Q: What does ML-r²SCAN+rVV10 give for Mg(OH)Br (P6₃mc, #186)?
A: The cohesive energy per atom is 3.9 eV per atom.

Q: What does ML-r2SCAN give for C2Co2Ir3 (P4/nbm)?
A: The cohesive energy per atom is 6.3 eV per atom.

Q: What does ML-r2SCAN give for Ca₃Ni₂Sn₄ (P3̄m1, #164)?
A: The cohesive energy per atom is 3.7 eV per atom.

Q: What does ML-r2SCAN give for SnRuSiO₆ (C2, #5)?
A: The cohesive energy per atom is 5.4 eV per atom.

Q: What does ML-r2SCAN give for Mg₂GaZn (P4/mmm, #123)?
A: The cohesive energy per atom is 2.0 eV per atom.

Task: estimate the ML-r²SCAN+rVV10 result for LiTaI6 (R-3).
Answer: cohesive energy per atom 3.0 eV per atom

Task: estimate the ML-r2SCAN result for AgIn₂Ga₅ (P2₁/m, #11).
Answer: cohesive energy per atom 2.7 eV per atom

Task: estimate the ML-r2SCAN result for Zr₄Ti₂C₃P₃ (C2/c, #15).
Answer: cohesive energy per atom 6.7 eV per atom

Task: estimate the ML-r²SCAN+rVV10 result for ScCoB (R3̄, #148).
Answer: cohesive energy per atom 5.6 eV per atom

Task: estimate the ML-r2SCAN result for Sr₃Pd₂Si₄ (C2/m, #12).
Answer: cohesive energy per atom 4.3 eV per atom

Q: What does ML-r²SCAN+rVV10 give for AsLaRh₂Sb₂ (P3̄m1, #164)?
A: The cohesive energy per atom is 4.9 eV per atom.

Q: What does ML-r2SCAN give for Tl₂RbGaO₃ (C2/m, #12)?
A: The cohesive energy per atom is 3.7 eV per atom.

Task: estimate the ML-r2SCAN result for Sr₈SnAu₂ (C2/m, #12).
Answer: cohesive energy per atom 2.7 eV per atom

Q: What does ML-r2SCAN give for NaBa₁₆Ag₇Sc₈Se₃₂ (I222, #23)?
A: The cohesive energy per atom is 4.4 eV per atom.

Task: estimate the ML-r2SCAN result for Cu₃O₄ (Fd3̄m, #227).
Answer: cohesive energy per atom 3.9 eV per atom

Task: estimate the ML-r²SCAN+rVV10 result for NiSnV₂ (P1̄, #2).
Answer: cohesive energy per atom 4.8 eV per atom

Task: estimate the ML-r²SCAN+rVV10 result for TiFeSn5Sb7 (Imm2).
Answer: cohesive energy per atom 3.4 eV per atom

Task: estimate the ML-r²SCAN+rVV10 result for BaScCuTeS₂ (Cmcm, #63).
Answer: cohesive energy per atom 4.9 eV per atom

Q: What does ML-r2SCAN give for Na₃As₄C₃₂ (P2/m, #10)?
A: The cohesive energy per atom is 6.6 eV per atom.

Task: estimate the ML-r²SCAN+rVV10 result for Ti₂VW (Fm3̄m, #225).
Answer: cohesive energy per atom 5.8 eV per atom

Task: estimate the ML-r2SCAN result for LiBaZr₂F₁₁ (I4/m, #87).
Answer: cohesive energy per atom 5.7 eV per atom

Task: estimate the ML-r²SCAN+rVV10 result for MgPuBr₆ (P3̄1m, #162).
Answer: cohesive energy per atom 3.4 eV per atom

Task: estimate the ML-r2SCAN result for Hf₃Zr₂Ga₃ (P6₃/mcm, #193).
Answer: cohesive energy per atom 5.4 eV per atom

Task: estimate the ML-r2SCAN result for Ni₅Zn₃ (Cmmm, #65).
Answer: cohesive energy per atom 3.6 eV per atom